Surrogate-model predictions

According to estimated r²SCAN+rVV10, Ni3Sn4(001) grown on PdS2(001) (remark: this method failed a lab check: work of separation) has a work of separation of 0.91 J/m².
According to estimated r²SCAN+rVV10, WB(112) grown on NaRhO2(10-14) (remark: this method failed a lab check: work of separation) has a work of separation of 2.39 J/m².
According to estimated r²SCAN+rVV10, Pb(001)/fluorite-type CdF2(111) (remark: this method failed a lab check: a work of adhesion's change between two substrates) has a work of separation of 0.56 J/m².
According to estimated r²SCAN+rVV10, PbTe(111) grown on CuBSe2(103) has a work of separation of 0.59 J/m².
According to estimated r²SCAN+rVV10, KTbS2(10-14) grown on Ge(110) has a work of separation of 0.64 J/m².
According to estimated r²SCAN+rVV10, PtSb(10-10) grown on FeNi(101) has a work of separation of 2.33 J/m².
At the estimated r²SCAN+rVV10 level, SrRuO3(010) grown on InBi(001) shows a work of separation of 0.82 J/m².
At the estimated r²SCAN+rVV10 level, P4/nmm PrOBr(001) on Amm2 BaTiO3(100) shows a work of separation of 0.47 J/m².
According to estimated r²SCAN+rVV10, Ni3N(10-11) grown on SrAgP(10-12) (remark: this method failed a lab check: work of separation) has a work of separation of 2.91 J/m².
According to estimated r²SCAN+rVV10, NiAs(10-10) grown on Cs2ZrCl6(100) (remark: this method failed a lab check: work of separation) has a work of separation of 0.17 J/m².
At the estimated r²SCAN+rVV10 level, Pm-3m PrHg(111) on F-43m CdTe(111)B (remark: this method failed a lab check: work of separation) shows a work of separation of 1.77 J/m².
At the estimated r²SCAN+rVV10 level, Fm-3m La(100) on R-3m B6O(01-12) (remark: this method failed a lab check: work of separation) shows a work of separation of 3.67 J/m².